Estimates for ideal, clean interfaces

compound & method & remark & work of separation [J/m²] \\
\hline
Be (0001) on a TaSi$_{2}$ (11−21) substrate & estimated r²SCAN+rVV10 & this method has passed no lab check, and failed one on pairs that react & 2.71 \\
PrMg (110) [Pm-3m] on a LaN (100) [Fm-3m] substrate & estimated r²SCAN+rVV10 & this method failed a lab check: work of separation & 1.17 \\